Machine-learning estimates, not calculations

ML-r2SCAN+rVV10 run on NiSb (10-10)/Ni (111) stack finished: ideal work of separation (W_sep) = 2.36 J/m2
ML-r2SCAN+rVV10 run on rhombohedral MoS2 (0001)/AlF3 (11-20) stack finished: ideal work of separation (W_sep) = 0.23 J/m2
ML-r2SCAN+rVV10 run on P4/mmm MnPt(101) on Fm-3m CrN(100) (remark: this method failed a lab check: work of separation) finished: ideal work of separation (W_sep) = 2.35 J/m2
ML-r2SCAN+rVV10 run on Pm-3n Nb3Sn(110) on P2/c Lu2WO6(101) (remark: this method failed a lab check: work of separation) finished: ideal work of separation (W_sep) = 2.61 J/m2
ML-r2SCAN+rVV10 run on YZn (100)/β-W (100) stack finished: ideal work of separation (W_sep) = 4.26 J/m2
ML-r2SCAN+rVV10 run on Pb (100)/RuO2 (100) stack finished: ideal work of separation (W_sep) = 1.13 J/m2
ML-r2SCAN+rVV10 run on NbTe4 (100)/SrTl (110) stack finished: ideal work of separation (W_sep) = 1.14 J/m2
ML-r2SCAN+rVV10 run on CdCN2 (01-12)/Ta3I7 (001) stack finished: ideal work of separation (W_sep) = 0.23 J/m2
ML-r2SCAN+rVV10 run on Al (100)/NaLuS2 (10-14) stack (remark: this method failed a lab check: work of separation) finished: ideal work of separation (W_sep) = 0.61 J/m2
ML-r2SCAN+rVV10 run on P63/mmc WSe2(0001) on P-6c2 BaTiSi3O9(0001) finished: ideal work of separation (W_sep) = 0.29 J/m2
ML-r2SCAN+rVV10 run on InSe (0001) [P-6m2]/Ba2PbO4 (112) stack finished: ideal work of separation (W_sep) = 0.26 J/m2
ML-r2SCAN+rVV10 run on Ga (010) in contact with TaSi2 (0001) (C40 structure) (remark: this method has passed no lab check, and failed one on pairs that react) finished: separation work = 2.51 J/m2
ML-r2SCAN+rVV10 run on SiO2 (001) [I-42d]/AlAsO4 (01-12) stack finished: ideal work of separation (W_sep) = 2.28 J/m2
ML-r2SCAN+rVV10 run on V (111)/SrF2 (111) stack (remark: this method failed a lab check: work of separation) finished: ideal work of separation (W_sep) = 1.59 J/m2
ML-r2SCAN+rVV10 run on Ir (111) in contact with CoSi (110) (FeSi structure) (remark: this method has passed no lab check, and failed one on pairs that react) finished: separation work = 4.06 J/m2
ML-r2SCAN+rVV10 run on Pd3S (001)/hexagonal CdSe (11-20) stack (remark: this method failed a lab check: work of separation) finished: ideal work of separation (W_sep) = 1.22 J/m2
ML-r2SCAN+rVV10 run on NbTe2 (10-1)/ScPt3 (100) stack finished: ideal work of separation (W_sep) = 1.59 J/m2
ML-r2SCAN+rVV10 run on Ta2Ni (101)/YB2 (10-11) stack finished: ideal work of separation (W_sep) = 4.09 J/m2
ML-r2SCAN+rVV10 run on Ac (100)/IrO2 (110) stack finished: ideal work of separation (W_sep) = 4.42 J/m2
ML-r2SCAN+rVV10 run on Pm-3m TiRu(110) on Pnma HfSi(110) finished: ideal work of separation (W_sep) = 3.58 J/m2
ML-r2SCAN+rVV10 run on MgAu (111)/Sb2S3 (100) stack (remark: this method failed a lab check: work of separation) finished: ideal work of separation (W_sep) = 1.21 J/m2
ML-r2SCAN+rVV10 run on ZrSi2 (021)/MoP (0001) stack finished: ideal work of separation (W_sep) = 4.28 J/m2
ML-r2SCAN+rVV10 run on SmRh (110)/NaInSe2 (10-14) stack (remark: this method failed a lab check: work of separation) finished: ideal work of separation (W_sep) = 1.45 J/m2
ML-r2SCAN+rVV10 run on Ta2AlC (0001)/Pd3Te2 (010) stack finished: ideal work of separation (W_sep) = 3.58 J/m2